Estimates for ideal, clean interfaces

[ML-r2SCAN+rVV10] TiTc(110) covered by LaRh2(110): work per unit area to separate the interface into two free surfaces = 3.9 J/m^2